RT ML-estimated highest phonon frequency of RbAg3(IrO3)2: 678 wavenumbers

RT ML-estimated highest phonon frequency of rubidium rhenium hydride (Rb2ReH9): 2106 wavenumbers

RT ML-estimated highest phonon frequency of nickel scandium niobium oxide (Ni2ScNbO6): 743 wavenumbers

RT ML-estimated highest phonon frequency of YGa3(NO3)4: 1432 wavenumbers